Surrogate-model predictions for known or invented materials

Within ML-DFT (r2SCAN), the yttrium manganese silicide Y₃Mn₃Si₂ (space group No. 63) is found to have a spectral reflectance R(λ) at 633 nm of 48.5 %.
ZrRhAu (space group I4mm) was studied in ML-DFT (r2SCAN), where its root mean square (RMS) electron velocity on the Fermi surface equals 3.36 ×10⁵ m/s.
the Ir-Ni-Pd compound Ir₄Ni₃Pd (space group No. 21) was studied in ML-DFT (r2SCAN), where its volume per atom equals 13.0 Å³/atom.
Within ML-r2SCAN+rVV10, Li (110) on AgGaTe₂ (110) is found to have a d_min (film–substrate) of 2.59 Å.
Ca₄La₄Mn₅NiS₂O₂₄ (space group No. 146) was studied in ML-r2SCAN+U, where its elastic constant C11 equals 230 GPa.
Within ML-DFT (r2SCAN), the cesium zinc oxide Cs₂ZnO₂ (space group No. 14) is found to have a pressure derivative of the band gap of 131 meV/GPa.
Within ML-r2SCAN+rVV10, the Tl (0001)/Zr-terminated 211 MAX-structured Zr₂SnC (0001) interface is found to have a metal–substrate distance of 2.63 Å.
NaSrBiWO₆ (space group No. 134) was studied in ML-DFT (r2SCAN), where its volume per atom equals 14.4 Å³/atom.
Within ML-r2SCAN shifted to the HSE06 gap, alpha-gadolinium metaborate is found to have an optical absorption coefficient for vertical transitions at a wavelength of 589 nm of 0.0 per μm.
perovskite CaSnO₃ (010) on WSe₂ (0001) was studied in ML-r2SCAN+rVV10, where its d_min (film–substrate) equals 2.98 Å.
the La-Pt-Cu compound LaPt₂Cu₃ (space group No. 12) was studied in ML-DFT (r2SCAN), where its −ε′/ε″ (633 nm) equals 0.14.
the Ti-Nb-W-Cr compound Ti₂NbW₃Cr₆ (space group No. 71) was studied in ML-DFT (r2SCAN), where its solar absorptance of an opaque sample equals 39.6 %.
Rh₄AlC₂Sb (space group No. 187) was studied in ML-DFT (r2SCAN), where its spectral reflectance R(λ) at 550 nm equals 50.9 %.
the beryllium zinc sulfide BeZnS₂ (space group No. 115) (at 300 K) was studied in ML-DFT (r2SCAN), where its ρc_v equals 2.02 MJ/(m³ K).
Within ML-DFT (r2SCAN), CaFeO(BO₃) (space group No. 37) is found to have an elastic constant C11 of 146 GPa.
Within ML-r2SCAN+rVV10, bismuth diselenide (BiSe₂) (space group No. 164) is found to have a SOC-corrected formation energy of -0.15 eV atom⁻¹.
Within ML-r2SCAN+U shifted to the HSE06 gap, FeMoO3 (space group P63/mmc) is found to have a refractive index at 589 nm (E ⊥ c) of 2.89.
Within ML-DFT (r2SCAN), La₄Cu₅As₆Pt₂ (space group No. 105) is found to have an interband imaginary permittivity ε″ at 3 eV of 13.7.
Within ML-DFT (r2SCAN), Fr₂SeO₂F₄ (space group No. 12) is found to have a SOC-corrected formation energy of -2.03 eV atom⁻¹.
Ga2NiRh5B2 (space group P4/mbm) was studied in ML-DFT (r2SCAN), where its magnetization equals 0.139 T.
the Ru (0001)/Mo-terminated CuAl2-structured Mo₂B (001) interface was studied in ML-r2SCAN+rVV10 (remark: this method failed a lab check), where its work of adhesion (limited to the metal's work of cohesion) equals 5.9 J m⁻².
Within ML-r2SCAN+rVV10, Ca₆Al₈Bi₉Pd₉Pt₆ (space group No. 160) is found to have a minimum unscreened plasma energy over polarizations of 1.71 eV.
Within ML-hybrid DFT (HSE06), the yttrium bismuth oxide Y₂Bi₂O₇ (space group No. 8) is found to have a predicted lowest direct bandgap of 2.82 eV.
Within ML-DFT (r2SCAN), the hafnium platinum sulfide HfPt₄S₈ (space group No. 194) is found to have a specific heat cv at 298 K of 0.235 J/(g K).